Estimates for ideal, clean interfaces

Within ML-estimated r2SCAN+rVV10, a HoRh(100)/TaRu(101) stack is found to have a work of interfacial separation of 4.3 J/m².

Within ML-estimated r2SCAN+rVV10, a LiF(100)/AlInP2(112) [zincblende (110)] stack is found to have a work of interfacial separation of 0.4 J/m².